Machine-learning estimates, not calculations

According to estimated r2SCAN+rVV10, LaSn3 (111) [Pm-3m] with a WC (11-20) [P-6m2] overlayer has a work of separation of 2.75 J m⁻².
According to estimated r2SCAN+rVV10, TaP (001) [I4_1md] with a Mo3Al2C (110) [P4_132] overlayer has a work of separation of 4.73 J m⁻².